MnNiCu2 [Fm-3m] was studied in ML-r2SCAN, where its energy gain of the FM state over the most stable alternative spin configuration equals 65 meV per magnetic atom.